# Predictions of a model fitted to DFT for materials that may not exist

With ML-r2SCAN+U, we obtain for Cu2MoO5 (Cmce) a mh* of 4.5 m0.

With ML-r2SCAN+rVV10, we obtain for K-terminated cubic perovskite-structured KMgF3 (001) with a CuPd (110) overlayer (remark: this method failed a lab check) a W_sep of 0.39 J m-2.

Calculations on KCrHfS4 (P2/m) with ML-r2SCAN, quasi-harmonic to first order yield a direction-averaged linear expansion coefficient αL(300 K) computed with the r2SCAN functional of 15.2 10⁻⁶/K.

Calculations on brownmillerite Sr2Fe2O5(110) surface (Ima2) (from the bulk band edges) with ML-r2SCAN+U yield a valence band maximum below the vacuum level of 3.92 eV.

Calculations on amorphous SiSeS (atomic ratio Si:Se:S = 8:49:43) with an ML model of a learned potential yield a density of 2.95 g cm⁻³.

With ML-r2SCAN+U and HSE06, we obtain for Ba2(OH)2IBr (P222) a static εr of 8.7.

With ML-DFT (r2SCAN), we obtain for Mn3RhPd2 (C2/m) a predicted band-gap energy of 0.00 eV.

Calculations on tetragonal BAsO4 (100) covered by SiO2 (001) [I-42d] with ML-r2SCAN+rVV10 (remark: this method failed a lab check) yield a W_sep of 2.11 J m-2.

With ML-r2SCAN+rVV10, we obtain for amorphous Si–La–Ti–O (22.3 at.% Si, 9.4 at.% La, 3.1 at.% Ti and 65.1 at.% O) (remark: a learned potential made the glass) a density of 3.70 g cm⁻³.

Calculations on Li3Te4 (I-43d) with ML-r2SCAN, quasi-harmonic to first order yield a direction-averaged linear expansion coefficient αL(300 K) computed with the r2SCAN functional of 30.5 10⁻⁶/K.

With ML-hybrid DFT (HSE06), we obtain for magnesium tungstate (Cmcm) a predicted band-gap energy of 6.01 eV.

Calculations on amorphous Al0.9Sm0.1Te1.5 deposited on SiGe with ML-r2SCAN with hybrid band edges (remark: a learned potential made the glass; this method failed a lab check; 4f levels left out) yield a CBO (barrier for electrons) of 1.47 eV.

Calculations on amorphous AsSbTe (atomic ratio As:Sb:Te = 12:41:47) with ML-r2SCAN+rVV10 (remark: a learned potential made the glass) yield a formation energy per atom of 0.05 eV atom⁻¹.

Calculations on monoclinic HfO2 (11-1) covered by monoclinic Ca3V2O8 (100) with ML-r2SCAN+rVV10 (remark: this method failed a lab check) yield a W_sep of 1.47 J m-2.

With ML-DFT (r2SCAN), we obtain for a dilute Al solute in Sn (Fd-3m) a solution energy referenced to the solute's elemental chemical potential of 0.39 eV.

With ML-HSE06+SOC, we obtain for AlGaP (Al fraction 0.3125)/GaAsP (P fraction 0.6875), (001) orientation, at the in-plane lattice constant of GaAs (remark: this method failed a lab check) a band offset CBM(GaAs0.3125P0.6875) − CBM(Al0.3125Ga0.6875P) of 0.22 eV.

With ML-r2SCAN+rVV10, we obtain for Ca2AuTa2 (C2/m) a Drude plasma energy ħΩ_p of 2.76 eV.

Calculations on Ba2CdTeSe5 (Cmc21) with ML-r2SCAN+rVV10 yield a mh* of 0.70 m0.

Calculations on amorphous Ta–Al–W–Ti–O (20.4 at.% Ta, 4.4 at.% Al, 3.3 at.% W, 1.5 at.% Ti and 70.4 at.% O) with ML-r2SCAN with HSE06's shift (remark: a learned potential made the glass; this method failed a lab check) yield a predicted Tauc gap energy ET of 4.38 eV.

Calculations on SrAu9Zn3 (C2/m) with ML-DFT (r2SCAN) yield an incompressibility of 112 GPa.

With ML-r2SCAN with hybrid band edges, we obtain for amorphous Ca0.7Al0.3O0.99N0.11 on Ge (remark: a learned potential made the glass; this method failed a lab check) a CBO (barrier for electrons) of 2.07 eV.

Calculations on KBa3GeSe3 (I-43m) with ML-DFT (r2SCAN) (remark: without LO-TO splitting) yield an ω_max(Γ) of 178 cm-1.

Calculations on amorphous Ti42Al41Hf17 oxide with ML-r2SCAN+rVV10 (remark: a learned potential made the glass) yield an E of 144 GPa.

With ML-DFT (r2SCAN), we obtain for TiRe2 (Pm-3m) a bulk resistivity at room temperature of 11.0 μΩ cm.

Calculations on HfTa3Ge4 (Fmmm) with ML-DFT (r2SCAN) yield a predicted band-gap energy of 0.00 eV.

Calculations on single-layer BiOBr in contact with Pb (100) with ML-r2SCAN+rVV10 yield an energy per unit area to separate the interface into unrelaxed slabs of 0.27 J m-2.

Calculations on CdSb2SeS3 (Imm2) with ML-DFT (r2SCAN) yield an incompressibility of 35.4 GPa.

With ML-DFT (r2SCAN), we obtain for a TaNi3 contact on CdSe (0001) an interfacial energy per unit area (γ_int) of 1.11 J m-2.

Calculations on Th35N36 (P4/mmm) with ML-DFT (r2SCAN) yield a predicted band-gap energy of 0.00 eV.

Calculations on La2AuAlTe5 (Cmc21) with ML-r2SCAN+rVV10 (remark: without LO-TO splitting) yield an ω_max(Γ) of 334 cm-1.

With ML-hybrid DFT (HSE06), we obtain for Hf2Mg7Zn7B12O36 (P-1) a predicted band-gap energy of 6.00 eV.

With ML-r2SCAN+rVV10, we obtain for RbBiTeS (R3m) a shear modulus of 20.2 GPa.